Estimated by a model fitted to DFT

crystal & functional & remark & result \\
\hline
LaPb₃(111) (Pm-3m)/HfTe₂(0001) (P-3m1) interface & estimated r2SCAN+rVV10 & - & ideal work of separation (W_sep) 0.55 J/m² \\
P3121 Te(10-10) on I-42d AgAlTe2(101) & estimated r2SCAN+rVV10 & - & ideal work of separation (W_sep) 0.33 J/m² \\
Fm-3m Co2FeAl(111) on Pm-3n Mo3Ga(111) & estimated r2SCAN+rVV10 & - & ideal work of separation (W_sep) 5.63 J/m² \\
P-3m1 PtSe2(0001) on P-6m2 TaN(10-11) & estimated r2SCAN+rVV10 & - & ideal work of separation (W_sep) 2.23 J/m² \\
V₂GaC(10-10) (P6₃/mmc)/AuI(001) (P4₂/ncm) interface & estimated r2SCAN+rVV10 & this method failed a lab check: work of separation & ideal work of separation (W_sep) 0.54 J/m² \\
MnIr(112) (P4/mmm)/Ir(110) (Fm-3m) interface & estimated r2SCAN+rVV10 & - & ideal work of separation (W_sep) 6.13 J/m² \\
Li(110) on top of TiO₂(110) (rutile type) & estimated r2SCAN+rVV10 & this method failed a lab check: a work of adhesion's change between two substrates & separation work 2.45 J/m² \\
Pt₂Ge(10-10) (P-62m)/NiGe(001) (Pnma) interface & estimated r2SCAN+rVV10 & - & ideal work of separation (W_sep) 2.84 J/m² \\
CuPd(110) on top of lithium niobate-type LiTaO₃(11−20) & estimated r2SCAN+rVV10 & this method failed a lab check: a work of adhesion's change between two substrates & separation work 1 J/m² \\
CuAl(10-1) (C2/m)/CrB(111) (Cmcm) interface & estimated r2SCAN+rVV10 & - & ideal work of separation (W_sep) 3.02 J/m² \\
InSe(0001) (R3m)/Sc₂O₂S(0001) (P6₃/mmc) interface & estimated r2SCAN+rVV10 & - & ideal work of separation (W_sep) 0.24 J/m² \\
TiAl(101) (P4/mmm)/BaAg₂(011) (Imma) interface & estimated r2SCAN+rVV10 & - & ideal work of separation (W_sep) 1.73 J/m² \\
Bi₂Ir₂O₇(110) (Fd-3m)/Y₃TaO₇(100) (C222₁) interface & estimated r2SCAN+rVV10 & this method failed a lab check: work of separation & ideal work of separation (W_sep) 2.42 J/m² \\
Na₂S(110) (Fm-3m)/BaSb₂O₆(10-11) (P-31m) interface & estimated r2SCAN+rVV10 & - & ideal work of separation (W_sep) 0.78 J/m² \\
MgPd(110) (Pm-3m)/Ba₃P₄(100) (Fdd2) interface & estimated r2SCAN+rVV10 & this method failed a lab check: work of separation & ideal work of separation (W_sep) 1.42 J/m² \\
Zr(10-10) (P6₃/mmc)/Ge₂ON₂(110) (Cmc2₁) interface & estimated r2SCAN+rVV10 & this method failed a lab check: work of separation & ideal work of separation (W_sep) 3.75 J/m² \\
Fm-3m DyH2(110) on R-3m B6O(01-12) & estimated r2SCAN+rVV10 & this method failed a lab check: work of separation & ideal work of separation (W_sep) 2.96 J/m² \\
Al(100) (Fm-3m)/Si₂N₂O(100) (Cmc2₁) interface & estimated r2SCAN+rVV10 & this method failed a lab check: work of separation & ideal work of separation (W_sep) 2.52 J/m² \\
Pt3Sn(111) on YPO4(100) (zircon structure) & estimated r2SCAN+rVV10 & this method failed a lab check: a work of adhesion's change between two substrates & separation work 0.73 J/m² \\
LaCuO₃(11-20) (R-3c)/Ti(0001) (P6₃/mmc) interface & estimated r2SCAN+rVV10 & - & ideal work of separation (W_sep) 7.5 J/m² \\
Mo₂GaC(10-10) (P6₃/mmc)/Ru₂B₃(10-10) (P6₃/mmc) interface & estimated r2SCAN+rVV10 & - & ideal work of separation (W_sep) 3.02 J/m² \\
BeTe(110) (F-43m)/Si(111) (Fd-3m) interface & estimated r2SCAN+rVV10 & - & ideal work of separation (W_sep) 1.19 J/m² \\
NiSi(001) (Pnma)/Sr₂Si(001) (Pnma) interface & estimated r2SCAN+rVV10 & this method failed a lab check: work of separation & ideal work of separation (W_sep) 1.93 J/m² \\
SrSiO₃(11-1) (C2/c)/YAlO₃(001) (Pnma) interface & estimated r2SCAN+rVV10 & - & ideal work of separation (W_sep) 0.86 J/m² \\